Surrogate-model predictions for known or invented materials:

[ML-r2SCAN] CsAgIn2Te4 (space group P3_121), (01-13) face: surface energy = 0.26 J/m²
[ML-r²SCAN+rVV10] SrSe2F10 (space group C2/c), F and Se on each other's sites, charge: 0: energy to exchange two nearby atoms = 2.91 eV
[ML-r²SCAN+rVV10] C12H10Br2CdN4S4 (space group P2_12_12): hole mass = 7.0 m_e
[ML-HSE06] SrAu4In6 (space group I-42m): estimated band gap = 0.00 eV
[ML-r²SCAN+rVV10 with HSE06 band edges] monolayer tin disulfide supported on hafnium (0001) (remark: this method failed a lab check): electron barrier = 1.11 eV
[ML-r2SCAN] Zr3GaRuO10 (space group Pca2_1): bulk modulus = 195 GPa
[an ML model of a dielectric-dependent hybrid + SOC] Ba0.5Pb0.5Hf0.25Sn0.75O3/barium stannate heterojunction on BaSn0.75Ti0.25O3(001) (remark: this method failed a lab check): electron barrier from the first layer into the second = -1.72 eV
[ML-HSE06 + SOC] GaAs/In0.125Al0.875As on InP(001) (remark: this method failed a lab check): hole barrier from the first layer into the second = 0.53 eV